Calculated results with some random noise added

| crystal | case | functional | binding energy of the complex (EF at the VBM, positive means attraction) [eV] |
|---|---|---|---|
| GaN | gallium–nitrogen divacancy | approximate HSE06 | 1.39 |